Machine-learning estimates, not calculations

[ML-r2SCAN+rVV10] ZnSe(100) on a LiAlSi(110) substrate: ideal work of separation (W_sep) = 0.92 J m-2
[ML-r2SCAN+rVV10] CoSn2(110) on a HoTl(111) substrate: ideal work of separation (W_sep) = 2.61 J m-2
[ML-r2SCAN+rVV10] Mo5Si3(110) on a Ti3Al(10-10) substrate: ideal work of separation (W_sep) = 4.29 J m-2
[ML-r2SCAN+rVV10] BaPd(010) on a V3S(110) substrate: ideal work of separation (W_sep) = 1.13 J m-2
[ML-r2SCAN+rVV10] WC(11-20) on a Mo3Si(100) substrate: ideal work of separation (W_sep) = 5.67 J m-2
[ML-r2SCAN+rVV10] ZrRu(111) on a cubic C(111) substrate (remark: this method failed a lab check: work of separation): ideal work of separation (W_sep) = 5.49 J m-2
[ML-r2SCAN+rVV10] HoRh(110) on a Sn(101) substrate: ideal work of separation (W_sep) = 2.26 J m-2
[ML-r2SCAN+rVV10] P63/mmc Os(10-11) on I-42d AgAlSe2(110) (remark: this method failed a lab check: work of separation): ideal work of separation (W_sep) = 2.46 J m-2
[ML-r2SCAN+rVV10] Ag2O(110) on a LaLuO3(100) substrate: ideal work of separation (W_sep) = 1.47 J m-2
[ML-r2SCAN+rVV10] NbAu2(10-11) on a Pt5Se4(001) substrate: ideal work of separation (W_sep) = 2.01 J m-2
[ML-r2SCAN+rVV10] Fd-3m LiGa(100) on I4/mcm CoSn2(101): ideal work of separation (W_sep) = 1.26 J m-2
[ML-r2SCAN+rVV10] LaRh2(111) on a ZrB12(111) substrate: ideal work of separation (W_sep) = 4.6 J m-2
[ML-r2SCAN+rVV10] Mn2Au(110) on an YSe(100) substrate: ideal work of separation (W_sep) = 1.41 J m-2
[ML-r2SCAN+rVV10] V(100) on a RuB2(001) substrate: ideal work of separation (W_sep) = 5.48 J m-2
[ML-r2SCAN+rVV10] Ni3Si(111) on an AlSb(111)A substrate (remark: this method failed a lab check: work of separation): ideal work of separation (W_sep) = 2.07 J m-2
[ML-r2SCAN+rVV10] Mo(110) on a NaI(100) substrate (remark: this method failed a lab check: work of separation): ideal work of separation (W_sep) = 0.65 J m-2
[ML-r2SCAN+rVV10] Pna21 BiInO3(010) on Fd-3m Mg2GeO4(110): ideal work of separation (W_sep) = 2.76 J m-2
[ML-r2SCAN+rVV10] Ni3Se2(10-11) on a SrN6(001) substrate (remark: this method failed a lab check: work of separation): ideal work of separation (W_sep) = 0.49 J m-2
[ML-r2SCAN+rVV10] Pb(111)–CaWO4(001) (scheelite type) interface (remark: this method failed a lab check: a work of adhesion's change between two substrates): separation work = 0.31 J m-2
[ML-r2SCAN+rVV10] CoSn2(100) on a Cu2O(111) substrate (remark: this method failed a lab check: work of separation): ideal work of separation (W_sep) = 1.39 J m-2
[ML-r2SCAN+rVV10] WS2(0001) on a PdF4(110) substrate: ideal work of separation (W_sep) = 0.44 J m-2
[ML-r2SCAN+rVV10] LaRh2(110) on a La2Hf2O7(110) substrate (remark: this method failed a lab check: work of separation): ideal work of separation (W_sep) = 1.3 J m-2
[ML-r2SCAN+rVV10] SiC(100) (F-43m) on a CaBr2(010) substrate: ideal work of separation (W_sep) = 1.53 J m-2
[ML-r2SCAN+rVV10] SiTe2(0001) on a TbMg(100) substrate: ideal work of separation (W_sep) = 2.95 J m-2
[ML-r2SCAN+rVV10] Ca(111)–Zr-terminated CaZrO3(010) (orthorhombic perovskite type) interface (remark: this method failed a lab check: a work of adhesion's change between two substrates): separation work = 1.38 J m-2
[ML-r2SCAN+rVV10] InBi(001) on a KLaTe2(10-14) substrate (remark: this method failed a lab check: work of separation): ideal work of separation (W_sep) = 0.38 J m-2
[ML-r2SCAN+rVV10] CsHgF3(110) on a Sb2Se3(100) substrate: ideal work of separation (W_sep) = 0.42 J m-2
[ML-r2SCAN+rVV10] MgCu2(110) on a NaBr(100) substrate (remark: this method failed a lab check: work of separation): ideal work of separation (W_sep) = 0.62 J m-2
[ML-r2SCAN+rVV10] Pt(100) on a Co2AlSi2(0001) substrate: ideal work of separation (W_sep) = 4.65 J m-2
[ML-r2SCAN+rVV10] P63/mmc Re(0001) on R-3m Bi4Se3(0001): ideal work of separation (W_sep) = 2.13 J m-2
[ML-r2SCAN+rVV10] Mo3Te4(10-11) on a SrAg5(0001) substrate: ideal work of separation (W_sep) = 1.33 J m-2
[ML-r2SCAN+rVV10] P63/mmc AlTi4N3(0001) on P-4m2 InGaSb2(001) [zincblende (100)] (remark: this method failed a lab check: work of separation): ideal work of separation (W_sep) = 2.93 J m-2